formula & space group & case & theory & remark & result \\
\hline
SrIn2Al2O7 & R32, No. 155 & - & ML-r²SCAN & without LO-TO splitting & top zone-centre optical mode 880 cm⁻¹ \\
Be4AlC2N & P3m1, No. 156 & O on the N site (ON) & ML-r2SCAN with HSE06 band edges & further charges may be stable & (+1/0) charge transition level above the VBM 2.2 eV \\
Cs2TaNiAs2 & P-4m2, No. 115 & - & ML-r2SCAN+rVV10 & - & estimated E_gap 0.0 eV \\
Cu2CdGeTe3S & Cm, No. 8 & - & ML-r²SCAN & without LO-TO splitting & top zone-centre optical mode 316 cm⁻¹ \\
Ca8CeHf3Ta16O39 & P-1, No. 2 & - & ML-r²SCAN & - & static dielectric constant ε_0 15 \\
W2Sb2O11 & R32 & (10-11) surface & ML-r²SCAN & - & ionization potential (IP) 8.1 eV \\
Rh2FeGe & Fm-3m & Rh and Fe on each other's sites, charge: 0 & ML-r²SCAN & - & E_f (close antisite pair) 0.5 eV \\
ZrNiIr(101) slab & Imma, No. 74 & - & ML-r²SCAN & - & vacuum work function 3.4 eV \\
Hf3Bi on Al2O3, interfacial oxygen 7 nm⁻² & - & - & ML-r²SCAN & a learned potential made the glass; this method failed a lab check & eWF 3.7 eV \\
P-3m1 HfTe2(0001) on Ia-3 Lu2O3(110) & - & - & ML-r2SCAN+rVV10 with HSE06 band edges & this method failed a lab check & E_c − E_F at the interface 4.1 eV \\
amorphous arsenic-selenium-sulfur (19 at.% As, 39 at.% Se and 42 at.% S) & - & - & ML-r2SCAN+rVV10 & a learned potential made the glass & formation energy E_f 0.0 eV atom⁻¹ \\
AlSb (100) [F-43m] covered by Ga3PO7 (11-20) [R3m] & - & - & ML-r2SCAN+rVV10 with HSE06 band edges & - & VBO (Ga3PO7 − AlSb) -3.8 eV \\
a-Zn21.2Ge8.3In7.5Sn4.6O58.3 & - & - & ML-r2SCAN+rVV10 & a learned potential made the glass & elastic modulus 96 GPa \\
Ga4GeO8 (001) [C2/m] covered by MoTe2 (0001) [P63/mmc] & - & - & ML-r2SCAN+rVV10 & this method failed a lab check & ideal work of separation 0.3 J/m^2 \\
YAl3N4 & P-43m & Mg on Y's site & ML-DD-RSH-CAM & further charges may be stable & (0/-1) charge transition level above the VBM 1.5 eV \\
Tl3InCu4Ni4Sb4 & P1, No. 1 & - & ML-r²SCAN & - & bulk modulus B_0 80 GPa \\
Ti2NiAu(110) slab & Fm-3m, No. 225 & - & an ML model of the study of adsorption in HSE06+D4 (starting from r2SCAN's structures) & - & ΔE_ads(CO) at the HSE06-D4 level -2.7 eV \\
AgSc2IrO8 & P4/mmm, No. 123 & - & ML-r²SCAN & - & bulk modulus B_0 169 GPa \\
Tl2Pb2Se3 & P-421c & - & ML-HSE06 & - & estimated E_gap 0.9 eV \\
LiZnHClOF & P-1 & - & ML-HSE06 & - & electronic part of the relative permittivity (ε_el) 2.4 \\
BiMg2S3F & R-3, No. 148 & - & ML-r2SCAN+rVV10 & - & estimated E_gap 2.1 eV \\
RbLi2Te(01-12) slab & R3m, No. 160 & - & ML-r2SCAN+rVV10 & - & surface formation energy 0.3 J/m^2 \\
CaY2Se4 & R-3m & (01-15) surface & ML-r2SCAN+rVV10 & - & ionization potential (IP) 5.5 eV \\
Pd (001) on ZnO (11−20) & - & - & ML-r2SCAN+rVV10 with HSE06 band edges & - & E_c − E_F at the interface 0.5 eV \\
Gd2CBr(211) slab & I-43m, No. 217 & - & an ML model of the study of adsorption in HSE06 (starting from r2SCAN's structures) & - & HSE06 ΔE_ads(H) -1.0 eV \\
ScOS & P-3m1 & - & ML-HSE06 & - & estimated E_gap 1.9 eV \\
1L-GeSe in contact with IrTe2 & - & - & ML-r2SCAN+rVV10 & - & rigid work of separation 0.4 J/m^2 \\
Cd3Se2S & Cc, No. 9 & F on the S site (FS) & ML-r2SCAN+rVV10 with HSE06 band edges & further charges may be stable & (0/-1) charge transition level above the VBM 1.8 eV \\
YAl2 & P6/mmm, No. 191 & Al_Y–Y_Al double antisite, charge: 0 & ML-r²SCAN & - & E_f (close antisite pair) 3.9 eV \\
Dy2O3/GaN gate stack & - & - & ML-r2SCAN with hybrid band edges & a learned potential made the glass; this method failed a lab check; 4f levels left out & CBO (Dy2O3 − GaN) 1.2 eV \\
β-Al0.5In0.5GaO3–β-AlIn0.25Ga0.75O3 heterointerface on a (010) β-AlIn0.25Ga0.75O3 substrate & - & - & an ML model of a dielectric-dependent hybrid + SOC & this method failed a lab check & VBO (β-Al0.5In0.5GaO3 − β-AlIn0.25Ga0.75O3) 0.3 eV \\
amorphous indium-lanthanum-selenium (31 at.% In, 14 at.% La and 55 at.% Se) & - & - & ML-r2SCAN+rVV10 & a learned potential made the glass & elastic modulus 40 GPa \\